Surrogate-model predictions for possibly hypothetical materials (not calculations)

We ran ML-HSE06+SOC on the Al$_{0.9375}$In$_{0.0625}$As/InSb heterojunction on a (001) GaAs substrate (remark: this method failed a lab check) and found that its band offset VBM(first layer) − VBM(second layer) is -1.88 eV.